Machine-learning estimates, not calculations

Rb2Se(111)/Bi2Se3(0001) interface by ML-r2SCAN+rVV10 => interface separation energy 0.21 J/m2
CuPd(110) on W2C(111) (ζ-Fe2N structure) by ML-r2SCAN+rVV10 (remark: this method has passed no lab check, and failed one on pairs that react) => work of interfacial separation per unit area 3.66 J/m2
P42/mnm TaO2(100) on Pnma SrCaSn(001) by ML-r2SCAN+rVV10 (remark: this method failed a lab check: work of separation) => interface separation energy 1.06 J/m2
ThNi2(10-10)/NiB(110) interface by ML-r2SCAN+rVV10 => interface separation energy 5.06 J/m2
BaAg2(011)/InPO4(001) interface by ML-r2SCAN+rVV10 (remark: this method failed a lab check: work of separation) => interface separation energy 2.6 J/m2
La(001) on a B-terminated MgB2(10−14) substrate by ML-r2SCAN+rVV10 (remark: this method has passed no lab check, and failed one on pairs that react) => work of interfacial separation per unit area 2.65 J/m2
P63/mmc Os(0001) on Pnma Cr3C(001) by ML-r2SCAN+rVV10 => interface separation energy 6.54 J/m2
Ta5B6(010)/Ca2AsI(10-14) interface by ML-r2SCAN+rVV10 (remark: this method failed a lab check: work of separation) => interface separation energy 1.38 J/m2